{"formula": "rhombohedral Nd4TlRb3Te8", "sg": "R-3m, No. 166", "case": "temperature: 300", "xc": "ML-r2SCAN+rVV10", "isotope-pure κ_ph at T = 300 K, averaged over directions (BTE, r2SCAN) [W/(m K)]": 1.10}
{"formula": "monoclinic C3H5KN4O3Se", "sg": "P21/c, No. 14", "xc": "ML-HSE06", "estimated band gap E_g [eV]": 5.04}
{"formula": "tetragonal Ir4Ni4Co6Zn7Ti6Sr", "sg": "I4/mmm, No. 139", "xc": "ML-r2SCAN", "elastic shear modulus [GPa]": 72}
{"formula": "triclinic Nb2Ta6Tm2Ba7O29", "sg": "P-1, No. 2", "xc": "ML-r2SCAN, quasi-harmonic to first order", "r2SCAN-calculated average linear thermal expansivity at T = 300 K [ppm/K]": 7.4}
{"formula": "BeSe", "sg": "P63mc", "case": "(10-10) surface", "xc": "ML-r2SCAN+rVV10", "E_vac − E_VBM [eV]": 6.18}
{"formula": "rhombohedral Mn3Mg8O11", "sg": "R-3m, No. 166", "xc": "ML-HSE06", "estimated band gap E_g [eV]": 4.05}
{"formula": "NiSi (111) (Pnma)/Ca2Si (001) (Pnma) Schottky contact, lattice match 4", "xc": "ML-r2SCAN+rVV10 with HSE06 band edges", "remark": "this method failed a lab check", "barrier height Φ_Bn [eV]": 0.52}
{"formula": "CaSi2/3C-SiC (001) stack", "xc": "ML-r2SCAN with HSE06 band edges", "remark": "this method failed a lab check", "barrier height Φ_Bn [eV]": 0.27}
{"formula": "CuGaTe2 (110) (I-42d)/BN (110) (F-43m) heterointerface", "xc": "ML-r2SCAN+rVV10 with HSE06 band edges", "E_v(CuGaTe2) - E_v(BN) [eV]": 2.63}
{"formula": "orthorhombic Bi3Au7", "sg": "Immm, No. 71", "xc": "ML-r2SCAN", "E_f [eV/atom]": 0.07}
{"formula": "LaN (100) (Fm-3m)/Ta2O5 (100) (C2/c) heterointerface", "xc": "ML-r2SCAN+rVV10 with HSE06 band edges", "E_v(LaN) - E_v(Ta2O5) [eV]": 2.96}
{"formula": "monoclinic lithium magnesium orthosilicate", "sg": "P21/c, No. 14", "xc": "ML-r2SCAN", "remark": "without LO-TO splitting", "highest Γ-point phonon frequency [cm-1]": 987}
{"formula": "tetragonal AlGaPd", "sg": "P4mm, No. 99", "xc": "ML-r2SCAN", "E_f [eV/atom]": -0.55}
{"formula": "Cr on 6H-SiC(0001)", "xc": "ML-r2SCAN with HSE06 band edges", "remark": "this method failed a lab check", "barrier height Φ_Bn [eV]": 1.14}
{"formula": "cubic CoMg3S4", "sg": "P-43m, No. 215", "case": "Ni_Co", "xc": "ML-HSE06", "remark": "further charges may be stable", "(+/0) CTL above the VBM [eV]": 0.36}
{"formula": "triclinic Tl2Se3O7", "sg": "P-1, No. 2", "case": "(0 1 -2)-oriented surface", "xc": "ML-r2SCAN", "γ_surf [J/m2]": 0.16}